Machine-learning estimates, not calculations

| compound | space group | system | theory | remark | (0/−1) level relative to the valence band maximum [eV] |
|---|---|---|---|---|---|
| 4H-carborundum | P63mc | Be–Ga complex (Be(C)–Ga(Si)) | ML-estimated HSE | shallow levels aren't counted | 0.97 |